{"formula": "(100)-oriented MnBe3CdTe5 surface", "sg": "P42/nnm", "case": "from the bulk band edges", "xc": "ML-hybrid DFT (HSE06)", "ionization potential (IP) [eV]": 5.49}
{"formula": "(130)-oriented ordered K1.5Na0.5ZnP9 surface", "sg": "Cmcm", "case": "from the bulk band edges", "xc": "ML-DFT (r2SCAN)", "ionization potential (IP) [eV]": 4.55}
{"formula": "PbTh2O6", "sg": "C2/m", "case": "(010) surface, from the bulk band edges", "xc": "ML-hybrid DFT (HSE06)", "ionization potential (IP) [eV]": 7.21}
{"formula": "(121)-oriented LaSmZr2O7 surface", "sg": "Imma", "case": "from the bulk band edges", "xc": "ML-hybrid DFT (HSE06)", "remark": "4f levels left out", "ionization potential (IP) [eV]": 6.57}
{"formula": "(010)-oriented Ba3YP3 surface", "sg": "Cm", "case": "from the bulk band edges", "xc": "ML-r²SCAN+rVV10", "ionization potential (IP) [eV]": 3.13}
{"formula": "AgHgAsS3", "sg": "Cc", "case": "(010) surface, from the bulk band edges", "xc": "ML-hybrid DFT (HSE06)", "ionization potential (IP) [eV]": 6.48}
{"formula": "(001)-oriented Na2EuHBr3 surface", "sg": "Amm2", "case": "from the bulk band edges", "xc": "ML-r²SCAN+rVV10", "ionization potential (IP) [eV]": 2.94}
{"formula": "AgSbO2", "sg": "P63/mmc", "case": "(21-30) surface, from the bulk band edges", "xc": "ML-DFT (r2SCAN)", "ionization potential (IP) [eV]": 4.77}
{"formula": "As2O2(SiN2)", "sg": "P-3m1", "case": "(0001) facet, from the bulk band edges", "xc": "ML-hybrid DFT (HSE06)", "ionization potential (IP) [eV]": 6.03}
{"formula": "(010)-oriented Ba2CaGe3W3O18 surface", "sg": "P-1", "case": "from the bulk band edges", "xc": "ML-hybrid DFT (HSE06)", "ionization potential (IP) [eV]": 7.59}
{"formula": "(001)-oriented ordered Rb0.5Li0.5Br surface", "sg": "Cmcm", "case": "from the bulk band edges", "xc": "ML-hybrid DFT (HSE06)", "ionization potential (IP) [eV]": 7.06}
{"formula": "(10-2)-oriented CoAl2Se4 surface", "sg": "P21/c", "case": "from the bulk band edges", "xc": "ML-hybrid DFT (HSE06)", "ionization potential (IP) [eV]": 6.82}